A fitted model's guesses for materials that may not exist (not calculations).

junction between KTa0.5Nb0.5O3 and Ba0.5Pb0.5HfO3, coherently strained to (001)-oriented PbSnO3 | an ML model of a dielectric-dependent hybrid+SOC (remark: this method failed a lab check) | Ec(Ba0.5Pb0.5HfO3) - Ec(KTa0.5Nb0.5O3) 1.4 eV
Mg4Sb2IrRh in Pmmn, (010) surface | ML-r2SCAN | WF 3.5 eV
Mg2BeS3 in Imm2, orthorhombic, (100) facet | ML-r²SCAN+rVV10 | surface energy γ 0.7 J m⁻²
Nb3SeTe6 in bilayer form | ML-r²SCAN+rVV10 (remark: this method failed a lab check) | work of adhesion 0.37 J m⁻²
Mo2C (101) with an Al (001) overlayer | ML-r²SCAN+rVV10 (remark: this method failed a lab check) | interfacial work of separation 3.5 J m⁻²
MnPt2S6 in C2/m, monoclinic | ML-r2SCAN | elastic shear modulus 20 GPa
Nb5Te2As2 in P42/n | ML-r2SCAN | bulk modulus 100 GPa
Be7Zn2(OH)Se2S6F in P21/m, monoclinic | ML-r2SCAN | electronic dielectric permittivity εel (r2SCAN meta-GGA) 4.5
ZrSiO4 (100) with a CuAu (101) overlayer | ML-r²SCAN+rVV10 with HSE06 band edges | barrier height ΦBn 2.2 eV
ScFe10Si2 in C2/m, monoclinic | ML-r2SCAN | ħω_p 3.2 eV
BaAl(ClO3)F2 in P-62c, hexagonal | ML-r2SCAN (remark: without LO-TO splitting) | top zone-centre optical mode 994 cm-1
junction between SrSn0.5Ti0.5O3 and YInO3, coherently strained to (001)-oriented KTa0.75Sb0.25O3 | an ML model of a dielectric-dependent hybrid+SOC (remark: this method failed a lab check) | Ev(SrSn0.5Ti0.5O3) - Ev(YInO3) -0.4 eV